Values estimated by a neural network (not simulated directly)

Calculations on S at the As position in Ca5Ga2As6 (space group Pbam) (growth conditions giving the lowest defect formation energy) with ML-r2SCAN with HSE06 band edges (remark: further charges may be stable) yield an energy of defect formation with the Fermi level at the gap centre of 1.1 eV.

Calculations on H at the S position in Cu2ZnSiSe2S2 (space group C2) (growth conditions giving the lowest defect formation energy) with ML-r2SCAN with HSE06 band edges (remark: further charges may be stable) yield an energy of defect formation with the Fermi level at the gap centre of 1.8 eV.

Calculations on a missing O atom in Ti3Sn7O20 (space group Cmmm) (growth conditions giving the lowest defect formation energy) with ML-r2SCAN with HSE06 band edges (remark: further charges may be stable) yield an energy of defect formation with the Fermi level at the gap centre of 0.4 eV.

Calculations on an interstitial H atom in platinum monosulfide (PtS) (space group P42/m) with an ML model of the study of a defect (r2SCAN, against HSE06's band edges) (remark: further charges may be stable) yield a defect formation energy E_f (EF at midgap, most favorable chemical potentials) of 0.7 eV.

With ML-r2SCAN with HSE06 band edges, we obtain for Mg on Al's site in La2ScAlO6 (space group P21/c) (in the growth that favours it most) (remark: further charges may be stable) an energy of defect formation with the Fermi level at the gap centre of -0.9 eV.

With ML-r2SCAN+rVV10 with HSE06 band edges, we obtain for an interstitial H atom in Cu2HgSiTe3S (space group Cm) (growth conditions giving the lowest defect formation energy) (remark: further charges may be stable) an energy of defect formation with the Fermi level at the gap centre of 1.6 eV.

Calculations on O at the Te position in magnesium telluride (MgTe) (space group F-43m) (growth conditions giving the lowest defect formation energy) with ML-r2SCAN+rVV10 with HSE06 band edges (remark: further charges may be stable) yield an energy of defect formation with the Fermi level at the gap centre of 2.2 eV.

Calculations on N at the C position in Rb2ScGa9C2Se12 (space group P-4m2) with an ML model of the study of a defect (r2SCAN, against HSE06's band edges, with one trapped carrier's self-interaction removed) (remark: further charges may be stable) yield a defect formation energy E_f (EF at midgap, most favorable chemical potentials) of 0.7 eV.

With ML-r2SCAN with HSE06 band edges, we obtain for a missing Ga atom in InGaO3 (space group R-3c) (growth conditions giving the lowest defect formation energy) (remark: further charges may be stable) an energy of defect formation with the Fermi level at the gap centre of 5.8 eV.

With ML-r2SCAN with HSE06 band edges, we obtain for Na on Ca's site in Ca2TiSnGe2O10 (space group P-1) (in the growth that favours it most) (remark: further charges may be stable) an energy of defect formation with the Fermi level at the gap centre of 0.6 eV.

Calculations on Li on Sr's site in SrBaZnAs2 (space group Cmc21) (in the growth that favours it most) with ML-r2SCAN with HSE06 band edges (remark: further charges may be stable) yield an energy of defect formation with the Fermi level at the gap centre of 0.8 eV.

With ML-r2SCAN+rVV10 with HSE06 band edges, we obtain for an In-on-Se antisite defect in ordered In0.5Ga0.5Te0.5Se0.5 (space group P63mc) (growth conditions giving the lowest defect formation energy) (remark: further charges may be stable) an energy of defect formation with the Fermi level at the gap centre of 1.4 eV.

With ML-r2SCAN with HSE06 band edges, we obtain for a missing Ba atom in Sr2BaO3 (space group P-3m1) (growth conditions giving the lowest defect formation energy) (remark: further charges may be stable) an energy of defect formation with the Fermi level at the gap centre of 0.4 eV.

Calculations on Cd vacancy in Rb2K4CdP2Te (space group R-3m) (in the growth that favours it most) with ML-r2SCAN with HSE06 band edges (remark: further charges may be stable) yield an energy of defect formation with the Fermi level at the gap centre of 1.0 eV.

With ML-r2SCAN+rVV10 with HSE06 band edges, we obtain for Zr at the Sb position in Ba5Sb4 (space group Cmce) (growth conditions giving the lowest defect formation energy) (remark: further charges may be stable) an energy of defect formation with the Fermi level at the gap centre of 2.6 eV.

Calculations on an interstitial H atom in LaYV2O8 (space group I-4m2) with an ML model of the study of a defect (r2SCAN, against HSE06's band edges, with one trapped carrier's self-interaction removed) (remark: further charges may be stable) yield a defect formation energy E_f (EF at midgap, most favorable chemical potentials) of 0.1 eV.